A machine-learned model estimated all of the following values to approximate the stated functional; they are not calculations or measurements. Some random noise has been added.

The surrogate r2SCAN+rVV10 work of separation (relaxed, with the impurity staying on whichever surface gives the lower energy) for the Cd(0001)/scheelite-type BaWO4(001) stack with 8.7 atoms of Al per square nanometre between the layers (remark: this method failed a lab check: a work of adhesion's change between two substrates) is 0.76 J/m2.
For interstitial O at the junction of amorphous La0.6Al0.4O1.5 and Ge(001) (remark: an idealized interface; a learned potential made the glass), the surrogate r2SCAN segregation energy per atom (most stable interface position minus a position inside the semiconductor) is -0.22 eV.
The surrogate HSE06 value of the binding energy for Cd occupying one Ge site as a nearest neighbour of Na on a host lattice site in germanium (remark: all defects neutral) is 1.4 eV.
The predicted neutral-pair binding energy (positive when the pair is more stable than its separate neutral parts) for a complex of In occupying one Ca site and interstitial C at nearest-neighbour separation in CaF2 (Fm-3m), using surrogate HSE06, is 5.1 eV.
Turning to the H_i defect and the As-on-Ce substitution on neighbouring sites in fluorite CeO2, the surrogate HSE06 neutral-pair binding energy amounts to about 2.0 eV.
For a system consisting of interstitial Ta at the interface of Si(110) with an overlayer of HfGe2 (C49) (remark: an idealized interface), the surrogate r2SCAN segregation energy per atom (most stable interface position minus a position inside the semiconductor) is -2.1 eV.
